Compound, Space group, Case, Method, Remark, (-/0) CTL above the VBM [eV]
BiGa2Se4, P4/nnc, N on Se's site, ML-hybrid DFT (HSE06), further charges may be stable, 0.5
Cu2GeS3, Cc, Al on Ge's site, ML-r²SCAN with HSE06 band edges, further charges may be stable, 0.0
Ag2HgSnTe3S, Cm, v_Ag, ML-r²SCAN+rVV10 with HSE06 band edges, further charges may be stable, 0.0
Ba4Sb6O19, I23, Se_Sb, ML-hybrid DFT (HSE06), further charges may be stable, 1.8
PbB2O4 (lead metaborate), P2_1/c, v_Pb, ML-r²SCAN with HSE06 band edges, further charges may be stable, 0.9
sillenite Bi12TiO20, -, Ga_Ti, ML-r²SCAN with HSE06 band edges, further charges may be stable, 0.5
TiSe4, C2/c, N_Se, ML-hybrid DFT (HSE06), further charges may be stable, 0.6
LiPmO2, P2_1/c, N_O, ML-r²SCAN with HSE06 band edges, further charges may be stable; 4f levels left out, 2.1
Na8OS3, I4/mmm, Cl_O, ML-PBE0, further charges may be stable, 4.1
CuZnPS4, I-4, Ge_P, ML-r²SCAN+rVV10 with HSE06 band edges, further charges may be stable, 0.7
SiO2 (silicon dioxide), P3_221, B_Si, ML-hybrid DFT (HSE06), further charges may be stable, 1.8
MgBe2S3, Cc, Li_Be, ML-r²SCAN with HSE06 band edges, further charges may be stable, 0.9
wurtz-stannite Cu2MgSiS4, -, Al_Mg, ML-hybrid DFT (HSE06), further charges may be stable, 2.7
Cs2Bi4Se7, P2_1/m, Sb_Se, ML-r²SCAN with HSE06 band edges, further charges may be stable, 0.4
ZnBSe2, Pna2_1, v_Se, ML-DD-RSH-CAM, further charges may be stable, 2.0
CuHg2CoSe4, I-4, v_Cu, ML-hybrid DFT (HSE06), further charges may be stable, 0.0
Li4ThTe4O16, I41/a, Te on Th's site, ML-r²SCAN with HSE06 band edges, further charges may be stable, 3.6
TlCN2, I-42d, N on Tl's site, ML-r²SCAN with HSE06 band edges, further charges may be stable, 1.5
AgIn2AsS2, I-4m2, Sn_In, ML-DD-RSH-CAM, further charges may be stable, 1.3
Ga2S3, Imm2, F on S's site, ML-r²SCAN with HSE06 band edges, further charges may be stable, 1.6
HfZr2N4, Pnma, Zr_i, ML-hybrid DFT (HSE06), further charges may be stable, 1.6
ZrTi2O6, C2/c, Fe_Zr, ML-DD-RSH-CAM, further charges may be stable, 1.3
Ba2BeGe2O7, P-42_1m, Ni_Be, ML-DD-RSH-CAM, further charges may be stable, 6.9
CaIr2P2, P3221, Ge on P's site, ML-hybrid DFT (HSE06), further charges may be stable, 0.0
MgWO4 (magnesium tungsten oxide), P2/c, Ta_W, ML-DD-RSH-CAM, further charges may be stable, 2.1
Ba5Pt2O9, P321, H_i, ML-r²SCAN with HSE06 band edges, further charges may be stable, 2.1
Rb3ScO3, I-43m, Mg_Sc, ML-r²SCAN with HSE06 band edges, further charges may be stable, 1.8
CsInMo2O8, P3, interstitial O, ML-r²SCAN with HSE06 band edges, further charges may be stable, 3.2
Cu2HfSe3, C2/m, N_Se, ML-r²SCAN+rVV10 with HSE06 band edges, further charges may be stable, 0.0
Ca2Ge (dicalcium germanide), Pnma, Na_Ca, ML-r²SCAN with HSE06 band edges, further charges may be stable, 0.0
ZrF4·3H2O, P-1, F_i, ML-hybrid DFT (HSE06), further charges may be stable, 2.1
Y3BiO7, P-1, N_O, ML-hybrid DFT (HSE06), further charges may be stable, 2.0